Estimates, from a fitted model

Columns: ML-estimated band gap [eV]; ML-estimated high-frequency permittivity; ML-estimated T_m [K]; ML-estimated atomic volume [Å³]; ML-estimated volume modulus [GPa]
Cr0.2Bi0.8SeI = 0.87 10.1 864 31.5 23
Cl₁.₂₉Cs₂I₄.₇₁Sn = 1.57 4.06 713 41.6 10
Sr₃Si₂Ag₂O₈ = 3.61 3.39 1619 14.33 90
Be₀.₁₉Zn₀.₈₁O = 3.85 3.49 1995 10.91 150
KMg₂ScAl₄O₁₀ = 6.21 2.83 1994 11.65 120
NaGe3Sb3 = 1.13 15.2 657 28.1 28
Ba₉Se₁₉Sn₂Zr₃ = 1.47 6.2 1490 30.0 39
BaAg₂SnO₄ = 2.10 4.32 1326 16.57 76
RbSb₃(TeO₆)₂ = 3.76 3.76 1241 14.98 56
HAsO3 = 4.97 3.05 670 10.37 45
AgZn₃InS₅ = 2.53 5.4 1446 21.5 63
YCdAg2Br7 = 3.23 3.82 741 29.2 21
FeTa₂I₂O₁₁ = 2.54 4.80 1292 13.64 90
NaSmP1.8In0.2S6 = 2.44 5.4 1090 22.3 35
LiCeS3 = 2.01 6.4 1262 21.4 52
AgAlSeTe = 2.31 6.4 1145 26.6 50
TlSn₀.₂Ge₀.₈Br₃ = 2.50 5.4 516 33.1 15
Na₅Dy₄Pd₄O₁₆F = 1.85 4.75 1576 12.42 120
ZnO₁.₉₄Se₀.₀₆H₂ = 4.57 2.55 843 10.65 40
Sc₆Ti₃Ni₃Sn₂O₂₂ = 2.71 4.58 1939 11.02 180
NdSeF = 2.31 6.0 1877 19.45 90
Fe₃H₂O₂₁SeZn₁₄ = 2.81 3.69 1464 11.93 120
La₀.₉₇Ti₃Bi₃.₀₃O₁₂ = 3.57 6.1 1506 12.81 110
KYSiS3.8O0.2 = 3.62 4.44 1303 24.1 31